Neural-network predictions (not simulated directly).

formula, symmetry, case, theory, remark, result
indium in titanium at 600 K, -, -, ML-r²SCAN, -, free energy of segregation to grain boundaries -0.2 eV
amorphous Mo44P44Sr12, -, -, ML-r²SCAN, a learned potential made the glass, density 6.0 g/cm³
"In0.25Ga0.75As0.3125Sb0.6875/GaSb heterojunction, (001) orientation, at the in-plane lattice constant of In0.125Al0.875Sb", -, -, ML-HSE06+SOC, this method failed a lab check, electron barrier from the first layer into the second 0.4 eV
melt-quenched amorphous Hf65Al35 (2.253 g/cm3), -, -, ML-r²SCAN, a learned potential made the glass, static dielectric constant 16
GaSnS2, I4/mcm, -, ML-r²SCAN, -, plasma frequency 3.6 eV
glassy In2O3-SnO2-ZnO-WO3 (molar ratio 25.8:45.3:15.1:13.8), -, -, ML-r²SCAN, a learned potential made the glass, static dielectric constant 16
amorphous Al0.6Mg0.4O0.95N0.24 on GaSb, -, -, ML-r2SCAN with hybrid band edges, a learned potential made the glass; this method failed a lab check, electron barrier 1.9 eV
V5Mo4Sc, C2/m, -, ML-r2SCAN+rVV10, -, energy of formation 0.0 eV/atom
ZnSe0.875Te0.125/Ge on Si0.625Ge0.375(001), -, -, ML-HSE06+SOC, this method failed a lab check, electron barrier from the first layer into the second 0.0 eV
magnesium tungsten oxide, C2/m, "vacant magnesium site (VMg), in the growth environment that most promotes this defect", ML-r2SCAN with HSE06 band edges, further charges may be stable, formation energy with Fermi level in mid gap 2.3 eV
"β-AlxIn1−xGaO3 (x = 0.75)/β-Al0.75In0.5Ga0.75O3 heterojunction, (010) orientation, at the in-plane lattice constant of β-Ga2O3", -, -, an ML model of a dielectric-dependent hybrid+SOC, this method failed a lab check, electron barrier from the first layer into the second -0.6 eV
ZnSe/In0.375Ga0.625As0.5P0.5 on Zn0.625Cd0.375Se(001), -, -, ML-HSE06+SOC, this method failed a lab check, electron barrier from the first layer into the second -0.3 eV